Surrogate-model predictions

crystal & symmetry & case & method & result \\
\hline
wurtzite GaN & P63mc & Mg_Ga-Se_N complex & surrogate HSE06 & energy gain upon Mg_Ga(-1) + Se_N(+1) → Mg_Ga–Se_N(0) 0.62 eV \\
wurtzite ZnO & - & C_O-Sc_Zn complex & ML-estimated HSE06 & binding energy when E_F lies at the conduction band's bottom 0.71 eV \\